Estimates, from a fitted model

Columns: ML-estimated band gap energy [electron volts]; ML-estimated atomic volume [Å³]
Na3As0.2N0.8: 1.2 23
K3Ga2Cl9: 5.2 29
Li0.5SnPb1.74In0.01S4: 1.6 24
KGe2As3: 1.0 27
HoLu2BiIr2O10: 0.62 12.7
Ga0.94In0.06Te0.99: 1.5 30
Al4CdAs4S: 2.2 23
Rb3Nb2SbSe11: 1.4 30